Properties predicted by machine learning for possibly hypothetical materials:

We ran ML-r2SCAN on the (11-1) surface plane of Sn9Ca2Ba4O24 [#12] and found that its surface energy is 1.01 J/m2.

We ran ML-r²SCAN+rVV10 on ScNiAsP [P4/nmm] and found that its shear modulus is 60 GPa.

We ran ML-HSE06 on ZrBaS3 [#62] and found that its electronic permittivity is 7.45.

We ran an ML model of the study of a defect (r²SCAN, against HSE06's band edges) on a Si antisite on the O site (Si_O) in Mg2SiO4 [#62] (remark: further charges may be stable) and found that its defect's formation energy in mid-gap, under the growth that favours it is 4.72 eV.

We ran ML-r²SCAN with HSE06 band edges on a Ga antisite on the P site (Ga_P) in Ga2Sr3P4 [#15] (remark: further charges may be stable) and found that its transition level above valence band (+1/0) is 0.33 eV.

When Ra2SrCu2O4F2 [C2/m] is calculated with ML-r2SCAN, the mean electron mass is 1.55 m_e.

We ran ML-HSE06 + SOC on the Al0.8125In0.1875As/Ga0.3125Al0.6875P heterojunction on a (001) GaSb substrate (remark: this method failed a lab check) and found that its electron barrier from the first layer into the second is -0.37 eV.

We ran ML-r2SCAN on BeNb2Si2 [#12] and found that its shear modulus is 129 GPa.